| crystal | space group | method | polaron-renormalized electron effective mass [m₀] |
|---|---|---|---|
| BeZnSn2As4 | I-4 | ML-r2SCAN | 0.079 |
| Pt(AsO4)F | C2 | ML-r2SCAN | 1.45 |
| Sc4MgTe7 | P-3m1 | ML-r2SCAN+rVV10 and r2SCAN | 0.72 |
| Zn3(BO3)(TaO4) | Cm | ML-r2SCAN | 0.96 |
| In3Ga3Sb2O6 | P42/m | ML-r2SCAN | 0.389 |
| Ba4Ga4Si3Se16 | I41/acd | ML-r2SCAN+rVV10 and r2SCAN | 1.00 |
| C4H6NiS6 | P1 | ML-r2SCAN+rVV10 and r2SCAN | 2.31 |
| reedmergnerite (NaSi3BO8) | - | ML-r2SCAN | 0.84 |
| Ra3ZnTa2O9 | P-1 | ML-r2SCAN | 2.55 |
| SrSnTeO6 | P-31c | ML-r2SCAN | 0.66 |
| Ca2BN2H | P21/m | ML-r2SCAN | 2.14 |
| Al4GaAs3P2 | Pmm2 | ML-r2SCAN+rVV10 and r2SCAN | 0.350 |
| SiOS | Ima2 | ML-r2SCAN+rVV10 and r2SCAN | 0.87 |
| Al2ZnHg8Te6Se6 | P21/c | ML-r2SCAN+rVV10 and r2SCAN | 0.078 |
| bismuth pentafluoride (BiF5) | C2/c | ML-r2SCAN+rVV10 and r2SCAN | 2.36 |
| Pr3MoO6(BO3) | P63 | ML-r2SCAN | 12.6 |